## Lu3YO6 (R-3, no. 148), at 300 K
ML-DFT (r2SCAN) results
lattice contribution to thermal conductivity in the isotopically pure limit: 12.1 W m-1 K-1

## calcium indium sulfide (CaIn2S4) (P4_122, no. 91)
ML-DFT (r2SCAN) results
incompressibility: 66 GPa

## a-Ge9As14Sb29Te24Se24
ML-r²SCAN+D3 results
remark: a learned potential made the glass
estimated E_g excluding tail states: 1.15 eV

## WSe2(0001) with a hexagonal ZnS(10-10) [4H polytype] overlayer
ML-r²SCAN+rVV10 with HSE06 band edges results
VBO (ZnS − WSe2): -1.41 eV

## interface of β-AlxIn1−xGaO3 (x = 0.5) with β-Al1.25In0.5Ga0.25O3, coherently strained to (−201)-oriented β-Al1.5Ga0.5O3
an ML model of a dielectric-dependent hybrid+SOC results
remark: this method failed a lab check
CBO (β-Al1.25In0.5Ga0.25O3 − β-Al0.5In0.5GaO3): 0.55 eV

## amorphous B0.7In0.3O1.5 on monolayer WSe2
ML-r²SCAN with hybrid band edges results
remark: a learned potential made the glass; this method failed a lab check
CBO (B0.7In0.3O1.5 − WSe2): 0.19 eV

## interface of Si1−xGex (x = 0.5625) with AlxGa1−xAs (x = 0.4375), coherently strained to (001)-oriented Si0.40625Ge0.59375
ML-HSE06+SOC results
remark: this method failed a lab check
VBO (Si0.4375Ge0.5625 − Al0.4375Ga0.5625As): 0.38 eV

## amorphous 42.8SiO2·39.6BaO·7Al2O3·10.7TiO2
ML-hybrid DFT (HSE06) results
remark: a learned potential made the glass
estimated bandgap with tail states: 4.91 eV